Surrogate-model predictions

ML-predicted r2SCAN+rVV10 gives L12 Ni3Si(100) on top of tetragonal Nb5Si3(110) an ideal work of separation of 5.23 J/m².
ML-predicted r2SCAN+rVV10 predicts that Ce(111) on TiO2-ended BaTiO3(001) (cubic perovskite structure) (remark: this method failed a lab check: a work of adhesion's change between two substrates) has an ideal work of separation of 2.92 J/m².
ML-predicted r2SCAN+rVV10 predicts that hexagonal TiB2(0001) on top of rocksaline MgMoN2(0001) (remark: this method failed a lab check: work of separation) has an ideal work of separation of 3.1 J/m².
ML-predicted r2SCAN+rVV10 predicts that cubic Ni3Ge(110) on top of cubic ZnGa2O4(110) (remark: this method failed a lab check: work of separation) has an ideal work of separation of 2.01 J/m².